These calculated values have been blurred a little, so none is exact.

Based on approximate DFT-HSE06, the binding energy (positive if they attract) (between neutral defects) for La on Al's site next to Si on Al's site in alpha-Al2O3 (R-3c) is estimated at about 0.39 eV.
For reference, the approximate r2SCAN+rVV10 with HSE06 band edges hole barrier from the lower sheet into the upper for ZnPS3 on PbI2 (remark: this method failed a lab check: barrier for holes) is 0.04 eV.
What does approximate DFT-HSE06 give for the segregation energy (from the interior of In0.5Ga0.5As) of Ga- or In-site B at the In0.5Ga0.5As-on-InP(001) interface (areal density 1.43 × 10¹⁴ cm⁻²)? -0.11 eV.
Within approximate r2SCAN+rVV10 with HSE06 band edges, the hole barrier for a cubic YMg(110)/trigonal Te(10-10) stack (remark: this method failed a lab check: a barrier's change between two metals on one substrate) comes to about 0.4 eV.
Q: What is the approximate DFT-HSE06 binding energy (positive if they attract) (between neutral defects) for interstitial F next to interstitial H in diamond-cubic Ge (Fd-3m)? A: about 1.34 eV.
The entry for a NbIr contact to 3C-SiC(001) (remark: this method failed its lab check) records the approximate r2SCAN with HSE06 band edges hole barrier as about 0.64 eV.
For the migration barrier (in all three dimensions) of Ag interstitial migration in bixbyite indium sesquioxide (q=+1), approximate DFT-HSE06 yields 1.5 eV.
Evaluating the electron barrier from the first layer into the second for GaAs0.125P0.625Sb0.25/Al0.25Ga0.75As on GaAs(110) with approximate HSE06 + spin-orbit coupling gives about 0.06 eV.
Turning to tetragonal Ca2ZnN2(001) with a X1-La2SiO5(100) overlayer, the approximate r2SCAN+rVV10 with HSE06 band edges valence offset (film less substrate) amounts to -3.3 eV.
Next is the Mg-C pair (Mg_{Si}–C_{O}) in α-quartz silicon dioxide (P3_221), where approximate PBE0 puts the binding energy (positive if they attract) (C_O(0) + Mg_Si(-2) → C_O–Mg_Si(-2)) at -1.0 eV.
Question: For the Zn-C pair (Zn_{Ga}–C_{O}) in β-gallia, what is the binding energy (positive if they attract) (C_O(+4) + Zn_Ga(-1) → C_O–Zn_Ga(+3)) in approximate PBE0? Answer: about 2.5 eV.
Question: For a substitutional Bi impurity (Ge or Si site) at the Si0.5Ge0.5-on-Si(111) interface (areal density 0.65 × 10¹⁴ cm⁻²) (remark: the alloy is an ordered stand-in), what is the segregation energy (from the interior of Si0.5Ge0.5) in approximate DFT-r2SCAN? Answer: 0.0 eV.
Question: For the In0.125Ga0.875As0.5625P0.4375/In0.6875Al0.0625Ga0.25P interface, coherently strained to (001)-oriented GaAs, what is the hole barrier from the first layer into the second in approximate HSE06 + spin-orbit coupling? Answer: 0.16 eV.
Note that the approximate DFT-HSE06 binding energy (positive if they attract) (between neutral defects) for the Zr-Si pair (Zr_{Sc}–Si_{Sc}) in cubic scandium(III) oxide is 0.62 eV.
Property: solute-vacancy binding energy (positive if they attract); system: the Cr–vacancy pair moving on the Ir sublattice in fcc iridium; approximate DFT-r2SCAN value: -0.19 eV.
The predicted partition energy (inside Si0.5Ge0.5 less inside Si) for a substitutional C impurity (Ge or Si site) at the Si0.5Ge0.5-on-Si(110) interface (areal density 1.19 × 10¹⁴ cm⁻²) (remark: the alloy is an ordered stand-in), using approximate DFT-r2SCAN, is 0.03 eV.
